Machine-learning estimates, not calculations

Formula & Functional & Work of separation per unit area [J m-2] \\
\hline
Gd2BiO2(101) on HfSi2(001) & ML-r²SCAN+rVV10 & 1.48 \\
Si2N2O(100) on InGaN2(010) [wurtzite (10-10)] & ML-r²SCAN+rVV10 & 2.61 \\